Machine-learning estimates for materials that may not exist (not first-principles results)

Q: What does ML-r2SCAN give for Si–Nb–La–Sr–O glass (15.9 at.% Si, 7.9 at.% Nb, 6.2 at.% La, 4.5 at.% Sr and 65.5 at.% O) (remark: a learned potential made the glass)?
A: The ε(0) is 12.

Q: What does ML-r2SCAN give for HfReP (space group P-62m)?
A: The ωp is 3.3 eV.

Task: estimate the ML-r2SCAN result for ScC2N2Te (space group P63/mmc).
Answer: predicted energy gap 0.0 eV

Task: estimate the ML-r2SCAN with hybrid band edges result for a-Nb0.6Hf0.4O1.4N0.6/GaN (remark: a learned potential made the glass; this method failed a lab check).
Answer: electron injection barrier 0.2 eV

Task: estimate the ML-r2SCAN result for WPd12Ga3 (space group P4/mmm, #123).
Answer: rigidity modulus 66 GPa

Task: estimate the ML-r2SCAN result for Li4AlRhO6 (space group C2, #5).
Answer: E_f -2.1 eV per atom

Task: estimate the ML-HSE06+SOC result for an AlPSb (62.5% Sb)/InAlP (75% In) heterostructure on InP(001) (remark: this method failed a lab check).
Answer: valence band discontinuity ΔEv (positive if higher in AlP0.375Sb0.625) 0.5 eV

Q: What does ML-PBEsol give for the (311) surface of ScWTc2 (space group Fm-3m)?
A: The vacuum work function is 3.8 eV.